Crystal & Theory & Remark & Hole barrier from the first layer into the second [eV] \\
\hline
GaAs0.875P0.125/AlAs0.1875P0.8125 on Ge(110) & ML-HSE06 with spin–orbit coupling & this method failed a lab check & 0.81 \\